ML estimates.

Q: What does ML-r²SCAN give for a CsCl-type plutonium antimonide(100) slab?
A: The E_surf is 0.90 J m-2.

Q: What does ML-r²SCAN give for K₃MnO₃ (P1̄, triclinic)?
A: The E_f is -1.72 eV per atom.

Task: estimate the ML-vdW-DF3-opt2 result for the (130) surface of YGaC (Cmcm).
Answer: E_vac − EF 3.59 eV

Q: What does ML-r²SCAN give for Y3Ti2AlBe12 (P6/mmm)?
A: The estimated energy gap is 0.00 eV.